Q: What does ML-r2SCAN with HSE06 band edges give for ZrCo2 on Si(111) (remark: this method failed a lab check)?
A: The Schottky barrier height for electrons is 0.38 eV.

Q: What does ML-r2SCAN with HSE06 band edges give for the ErAu/InGaAs₂ (110) interface (remark: this method failed a lab check; 4f levels left out)?
A: The Schottky barrier height for electrons is -0.23 eV.